# A fitted model's guesses for real and hypothetical materials (not simulated directly)

We ran ML-r²SCAN+U on NpO₆RbSb (Imma, orthorhombic) (at 300 K) and found that its lattice contribution to thermal conductivity in the isotopically pure limit is 3.14 W m-1 K-1.

When C₂CuO₇Sr₂ (P4̄2₁m, tetragonal) is calculated with ML-HSE, the ε∞ is 2.85.

We ran ML-RPBE on a (010)-oriented HfN₅NbO₄Zn₇ surface (Cc, monoclinic) and found that its energy of chlorine adsorption with the revised Perdew–Burke–Ernzerhof (RPBE) functional is -0.81 eV.

When Pt₃V on an a-HfO₂ substrate, with 4.5 interfacial O atoms per nm² is calculated with ML-r²SCAN (remark: a learned potential made the glass), the unrelaxed interfacial separation energy per unit area is 2.91 J/m².

When a-Y-Mg-O-N (cation ratio Y:Mg = 61:39, N/(N+O) = 0.2) is calculated with ML-r²SCAN (remark: a learned potential made the glass), the ΔEf is -2.74 eV per atom.

When O₁₂TaTi₅ (C2/m, monoclinic) is calculated with ML-r²SCAN+U, the K0 is 231 GPa.

When a film of Nb₂AlC (0001) on monoclinic ZrO₂ (110) is calculated with ML-r²SCAN+rVV10 with HSE06 band edges (remark: this method failed a lab check), the n-type Schottky barrier height is 0.95 eV.

When the InₓAl₁₋ₓP (x = 0.875)/Al₀.₆₂₅Ga₀.₃₇₅As₀.₅₆₂₅Sb₀.₄₃₇₅ heterojunction on a (001) GaAs substrate is calculated with ML-HSE06 with spin–orbit coupling (remark: this method failed a lab check), the valence-band offset (In₀.₈₇₅Al₀.₁₂₅P minus Al₀.₆₂₅Ga₀.₃₇₅As₀.₅₆₂₅Sb₀.₄₃₇₅) is -0.75 eV.

When amorphous Al59Ca26B15 oxynitride with 67% N is calculated with ML-r²SCAN (remark: a learned potential made the glass), the zero-frequency dielectric constant is 10.7.

When a neutral ruthenium-site vacancy in CrRu₃Ti₄ (P4/mmm, tetragonal) (Ru-rich) is calculated with ML-r²SCAN, the formation energy is 2.81 eV.

We ran ML-r²SCAN on Cu at infinite dilution in fcc Ru and found that its enthalpy of solution from the pure element is 0.77 eV.

We ran ML-r²SCAN on AsCs₂F₆Li (Fm3̄m, cubic) and found that its K0 is 42.1 GPa.

When a-Ba₀.₄₆Ta₀.₂₈Al₀.₂₆Ox is calculated with ML-r²SCAN+rVV10 (remark: a learned potential made the glass), the density is 5.67 g/cm³.

We ran an ML model of the study of a defect (r²SCAN, against HSE06's band edges, with one trapped carrier's self-interaction removed) on aluminum on the silicon site in willemite (O₄SiZn₂) (remark: further charges may be stable) and found that its mid-gap defect formation energy in the most favourable chemical-potential limit is 1.39 eV.

We ran ML-r²SCAN on Ga₂Nb₂Pd₃Ru₁₆Sc (F4̄3m, cubic) and found that its formation energy per atom is -0.11 eV per atom.

When RbAcPdO3 (C2/m) is calculated with ML-r²SCAN+D4, the predicted bandgap energy is 0.60 eV.

We ran ML-r²SCAN+rVV10 with HSE06 band edges on InSe (0001) [P6̄m2] on top of cubic C (111), coincidence cell 2 and found that its valence-band offset (InSe minus C) is 1.25 eV.

When a (010)-oriented Al₃Cu₂Zn₃ surface (Cmcm, orthorhombic) is calculated with ML-RPBE, the energy of hydrogen adsorption with the revised Perdew–Burke–Ernzerhof (RPBE) functional is 0.10 eV.

When a-Al₀.₅₁Ta₀.₃Mg₀.₁₉Ox is calculated with ML-HSE (remark: a learned potential made the glass), the predicted gap with tail states is 5.06 eV.

We ran ML-r²SCAN with hybrid band edges on amorphous B0.5Si0.5O0.39P0.91 on GaN (remark: a learned potential made the glass; this method failed a lab check) and found that its conduction-band offset (B₀.₅Si₀.₅O₀.₃₉P₀.₉₁ minus GaN) is 1.54 eV.

We ran ML-r²SCAN+rVV10 on a (100)-oriented N₄Sc₃Ta surface (Pm3̄m, cubic) and found that its electron work function is 2.14 eV.

When Cd₃CeP₇Sr₃Y₂ (C2/c, monoclinic) is calculated with ML-r²SCAN, the modulus of elasticity in shear is 39.8 GPa.

We ran ML-r²SCAN+rVV10 on Ti₂AlN (0001)/Nb₅N₆ (0001) (remark: this method failed a lab check) and found that its work of interfacial separation is 3.78 J/m².

When a dilute Si solute in Ni (Fm-3m) is calculated with ML-r²SCAN, the enthalpy of solution from the pure element is -1.53 eV.